# Predictions of a model fitted to DFT for real and hypothetical materials (not simulated directly)

Compound  Symmetry  Case  Theory  Remark  Charge-state transition level (0/-) referenced to the VBM [eV]
Cd1 Cs1 Er1 Te3  Cmcm, orthorhombic  Li$_{\mathrm{Cd}}$ defect  ML-r²SCAN+rVV10 with HSE06 band edges  further charges may be stable; 4f levels left out  0.11
Hf1 Se3  P2$_1$/m, monoclinic  N$_{\mathrm{Se}}$ defect  ML-r²SCAN+rVV10 with HSE06 band edges  further charges may be stable  0.39
Sr3Ga3SbSi2O14  P321  Cr on Sb's site  ML-HSE06  further charges may be stable  1.89
B2 Mg1 O5 Sr1  P2$_1$/c, monoclinic  Be$_{\mathrm{B}}$ defect  ML-r²SCAN with HSE06 band edges  further charges may be stable  1.61
Y2O3  C2/m  F on O's site  ML-HSE06  further charges may be stable  5.49
Zn$_2$SiO$_4$-II  -  Te$_{\mathrm{O}}$ defect  ML-r²SCAN with HSE06 band edges  further charges may be stable  4.89
Sr3Ti2O7  I4/mmm  Sn on Ti's site  ML-r²SCAN with HSE06 band edges  further charges may be stable  3.79
Te1 Zn1  P6$_3$mc, hexagonal  As$_{\mathrm{Te}}$ defect  ML-HSE06  further charges may be stable  0.13
SeO2  P42/ncm  Cd on O's site  ML-r²SCAN with HSE06 band edges  further charges may be stable  3.18
ScTaO4  P-1  Ta on Sc's site  ML-HSE06  further charges may be stable  5.10
O4 Si1 Ti1  F$\bar{4}$3m, cubic  Cu$_{\mathrm{Ti}}$ defect  ML-r²SCAN with HSE06 band edges  further charges may be stable  2.66
pirquitasite (Ag$_2$ZnSnS$_4$)  I$\bar{4}$, tetragonal  C$_{\mathrm{Sn}}$ defect  ML-r²SCAN with HSE06 band edges  further charges may be stable  1.50
C16H13N3O4  P-1  interstitial O  ML-DD-RSH-CAM  further charges may be stable  3.16
WOBr4  I4  Se on Br's site  ML-r²SCAN+rVV10 with HSE06 band edges  further charges may be stable  1.24
As2 Ge1 Se3  P4$_1$2$_1$2, tetragonal  Cl$_{\mathrm{Se}}$ defect  ML-r²SCAN with HSE06 band edges  further charges may be stable  1.23
Ag2CdGeSe3S  Cm  Al on Ge's site  ML-r²SCAN+rVV10 with HSE06 band edges  further charges may be stable  0.05
Hf1 Ru2 Si1  Fm$\bar{3}$m, cubic  B$_{\mathrm{Si}}$ defect  ML-r²SCAN with HSE06 band edges  further charges may be stable  0.00
F15 H3 K3 N1 O1 Ti2  P$\bar{1}$, triclinic  V$_{\mathrm{F}}$ defect  ML-DD-RSH-CAM  further charges may be stable  7.94
Ca2 Cs1 H1 O8 P2  P$\bar{1}$, triclinic  La$_{\mathrm{Ca}}$ defect  ML-DD-RSH-CAM  further charges may be stable  8.16
Ga1 Ge1 S1  R$\bar{3}$m, rhombohedral  V$_{\mathrm{Ga}}$ defect  ML-r²SCAN+rVV10 with HSE06 band edges  further charges may be stable  0.00
enargite-type Cu$_3$PS$_4$  -  Ge$_{\mathrm{Cu}}$ defect  ML-r²SCAN with HSE06 band edges  further charges may be stable  1.49
KGaGe4Se10  I-4  N on Se's site  ML-r²SCAN+rVV10 with HSE06 band edges  further charges may be stable  0.97
ordered ZnTe$_{0.125}$S$_{0.875}$  F$\bar{4}$3m, cubic  Te$_{\mathrm{Zn}}$ defect  ML-HSE06  further charges may be stable  1.87
ordered Ge$_{0.125}$Si$_{0.875}$  P$\bar{4}$3m, cubic  Al$_{\mathrm{Ge}}$ defect  ML-r²SCAN with HSE06 band edges  further charges may be stable  0.03